Surrogate-model predictions for known or invented materials

At the ML-HSE06 hybrid DFT level, Si8H8Cu2Mo4Se4O13 (P-1) shows an estimated band gap of 2.67 eV.

At the ML model of an optimally tuned hybrid with spin-orbit coupling level, TlCuTe (Pa-3) shows an estimated band gap of 0.39 eV.

According to ML-HSE06 hybrid DFT, Zn3IrP4S4 (R3) has an estimated band gap of 0.07 eV.

According to ML-HSE06 hybrid DFT, CaY2TeC3 (C2/m) has an estimated band gap of 0.00 eV.

At the ML-HSE06 hybrid DFT level, Ag3SbS4 (I-42m) shows an estimated band gap of 1.11 eV.

At the ML-HSE06 hybrid DFT level, Np3In2Cu6Sb2Te11 (C2) shows an estimated band gap of 0.35 eV.

At the ML-HSE06 hybrid DFT level, Fr2KBrF6 (P-1) shows an estimated band gap of 4.96 eV.

At the ML-HSE06 hybrid DFT level, C10H6N6O3 (P-1) shows an estimated band gap of 2.92 eV.

According to ML-HSE06 hybrid DFT, AlRh3 (P4/mmm) has an estimated band gap of 0.00 eV.

According to ML-HSE06 hybrid DFT, Ba2Ga6SnO12 (P4/n) has an estimated band gap of 3.68 eV.

At the ML-HSE06 hybrid DFT level, CsCa2Mg6BrO11 (P-62c) shows an estimated band gap of 3.41 eV.

At the ML-HSE06 hybrid DFT level, ScBiSb2O6 (C2) shows an estimated band gap of 3.33 eV.

At the ML-HSE06 hybrid DFT level, K3RbI2F14 (P2/m) shows an estimated band gap of 5.49 eV.

According to ML-HSE06 hybrid DFT, Rb6Al3Mo3AsO15 (R-3) has an estimated band gap of 3.93 eV.

At the ML-HSE06 hybrid DFT level, BaGe4O9 (Pmm2) shows an estimated band gap of 5.04 eV.

At the ML-HSE06 hybrid DFT level, C15H19IN2O4S2 (P1) shows an estimated band gap of 4.23 eV.

According to ML-HSE06 hybrid DFT, CsGa2Ti2F15 (P-1) has an estimated band gap of 6.54 eV.

According to ML-DD-r2SCANH with spin-orbit coupling, KLiW2Se2O13 (R-3m) has an estimated band gap of 5.58 eV.

According to ML-HSE06 hybrid DFT, NaIn6GaSbP4 (Amm2) has an estimated band gap of 0.00 eV.

According to ML-QSGW, Mg2VN3 (Cc) has an estimated band gap of 3.59 eV.

According to ML-HSE06 hybrid DFT, La2Mg3N4 (P63/mmc) has an estimated band gap of 1.94 eV.

According to ML-HSE06 hybrid DFT, MgTa2N4 (R-3m) has an estimated band gap of 1.91 eV.

According to ML-HSE06 hybrid DFT, EuNi2O4 (Fddd) has an estimated band gap of 0.09 eV.

At the ML-HSE06 hybrid DFT level, RbYGeS3 (P21/m) shows an estimated band gap of 1.77 eV.

At the ML-HSE06 hybrid DFT level, CaYCuSe2O (Cmcm) shows an estimated band gap of 2.31 eV.

At the ML-HSE06 with spin-orbit coupling level, Cu2Ge3Te2I4 (P-3m1) shows an estimated band gap of 1.04 eV.

According to ML-G0W0 with spin-orbit coupling, BaTa2WO6 (P-62m) has an estimated band gap of 2.33 eV.

At the ML-HSE06 hybrid DFT level, KCa4SbP2 (R-3m) shows an estimated band gap of 1.71 eV.

At the ML-HSE06 hybrid DFT level, Fr3P2H9 (P-3m1) shows an estimated band gap of 3.28 eV.

According to ML-HSE06 hybrid DFT, RbFe4HC13O13 (Cc) has an estimated band gap of 3.01 eV.

According to ML-DD-r2SCANH, Y3Al2Ga15O30 (Fm-3) has an estimated band gap of 6.00 eV.

According to ML-HSE06 hybrid DFT, Pb2BiAuS4 (Cm) has an estimated band gap of 1.30 eV.